Surrogate-model predictions

{"formula": "monoclinic HfO2", "sg": "P21/c", "case": "W on Hf's site next to interstitial Cu", "xc": "ML-predicted HSE06", "pair binding energy (> 0 is attractive) for Fermi energy at the conduction band edge [eV]": 0.7}
{"formula": "diamond cubic Si", "sg": "Fd-3m", "case": "vanadium interstitial paired with substitutional arsenic", "xc": "ML-HSE06", "pair binding energy (> 0 is attractive) for As(Si)[1+] + vanadium(i)[0] → (As(Si)-vanadium(i))[1+] [eV]": 0.16}
{"formula": "quartz (SiO2)", "sg": "P3_221", "case": "F(i)-S(O) pair", "xc": "ML-estimated HSE06", "pair binding energy (> 0 is attractive) for S(O)[0] + F(i)[1−] → (S(O)-F(i))[1−] [eV]": 0.57}
{"formula": "4H-SiC", "sg": "P6_3mc", "case": "Ti(C)-Au(C) pair", "xc": "ML-estimated HSE06", "pair binding energy (> 0 is attractive) for Fermi energy at mid-gap [eV]": 0.86}
{"formula": "wurtzite GaN", "case": "Te(N)-Nb(Ga) pair", "xc": "ML-estimated HSE06", "pair binding energy (> 0 is attractive) for neutral pair from neutral constituents [eV]": 0.61}